Compound & Space group & Functional & Bulk over shear modulus \\
\hline
Cr3In7Ga22Ni6 & R-3m & ML-r2SCAN & 1.90 \\